# Values estimated by a neural network for possibly hypothetical materials (not first-principles results)

According to ML-r2SCAN+rVV10, Al5Zn5Si3Sn2Sb9P6 (No. 1) (remark: without LO-TO splitting) has a highest-frequency Γ mode without LO–TO splitting of 450 1/cm.
According to ML-r²SCAN, InMg2SbO6 (No. 146) (remark: without LO-TO splitting) has a highest-frequency Γ mode without LO–TO splitting of 696 1/cm.
According to ML-PBE0, SrI2F4 (No. 70) (remark: without LO-TO splitting) has a highest-frequency Γ mode without LO–TO splitting of 418 1/cm.
At the ML-r²SCAN level, SrWON2 (P1) (remark: without LO-TO splitting) shows a highest-frequency Γ mode without LO–TO splitting of 1061 1/cm.
According to ML-r2SCAN+U, Y4Mn4Cd2CoTeO20 (P-1) (remark: without LO-TO splitting) has a highest-frequency Γ mode without LO–TO splitting of 734 1/cm.
At the ML-r2SCANh level, Zn7Hg5S12 (No. 5) (remark: without LO-TO splitting) shows a highest-frequency Γ mode without LO–TO splitting of 338 1/cm.
At the ML-r²SCAN level, PbLi2GeS4 (No. 121) (remark: without LO-TO splitting) shows a highest-frequency Γ mode without LO–TO splitting of 405 1/cm.
At the ML-r²SCAN level, C2H6KN4O4P (No. 43) (remark: without LO-TO splitting) shows a highest-frequency Γ mode without LO–TO splitting of 3588 1/cm.
According to ML-r²SCAN, Ru2PdSc3 (No. 123) (remark: without LO-TO splitting) has a highest-frequency Γ mode without LO–TO splitting of 275 1/cm.
According to ML-r²SCAN, MoScCaO6 (No. 163) (remark: without LO-TO splitting) has a highest-frequency Γ mode without LO–TO splitting of 749 1/cm.
According to ML-r2SCAN+U, CoCa2SbO6 (No. 14) (remark: without LO-TO splitting) has a highest-frequency Γ mode without LO–TO splitting of 730 1/cm.
At the ML-HSEsol level, PaOS (No. 1) (remark: without LO-TO splitting) shows a highest-frequency Γ mode without LO–TO splitting of 502 1/cm.
According to ML-r2SCANh, Sn4FeLu3O14 (No. 15) (remark: without LO-TO splitting) has a highest-frequency Γ mode without LO–TO splitting of 754 1/cm.
At the ML-r²SCAN level, Cu3ZnCaO5 (No. 41) (remark: without LO-TO splitting) shows a highest-frequency Γ mode without LO–TO splitting of 637 1/cm.
At the ML-r2SCAN+U level, double perovskite MnNiPr2O6 (remark: without LO-TO splitting) shows a highest-frequency Γ mode without LO–TO splitting of 643 1/cm.
At the ML-r²SCAN level, Gd6MoO12 (R-3) (remark: without LO-TO splitting) shows a highest-frequency Γ mode without LO–TO splitting of 755 1/cm.
According to ML-r²SCAN, Zn2LaPN4 (No. 121) (remark: without LO-TO splitting) has a highest-frequency Γ mode without LO–TO splitting of 873 1/cm.
According to ML-r²SCAN, GaAgO2 (No. 33) (remark: without LO-TO splitting) has a highest-frequency Γ mode without LO–TO splitting of 743 1/cm.
According to ML-r2SCAN+rVV10, MgCa2Se3 (No. 205) (remark: without LO-TO splitting) has a highest-frequency Γ mode without LO–TO splitting of 278 1/cm.
According to ML-r²SCAN, V5Ge6Rh5 (No. 221) (remark: without LO-TO splitting) has a highest-frequency Γ mode without LO–TO splitting of 279 1/cm.
According to ML-r²SCAN, MoCrO6 (No. 14) (remark: without LO-TO splitting) has a highest-frequency Γ mode without LO–TO splitting of 1096 1/cm.
According to ML-r²SCAN, Ag2ThP2 (No. 164) (remark: without LO-TO splitting) has a highest-frequency Γ mode without LO–TO splitting of 292 1/cm.
According to ML-r²SCAN, Sr6Y3Sc3B6WO27 (No. 2) (remark: without LO-TO splitting) has a highest-frequency Γ mode without LO–TO splitting of 1246 1/cm.
According to ML-r2SCAN+rVV10, BaCu2NiSe4 (P3121) (remark: without LO-TO splitting) has a highest-frequency Γ mode without LO–TO splitting of 253 1/cm.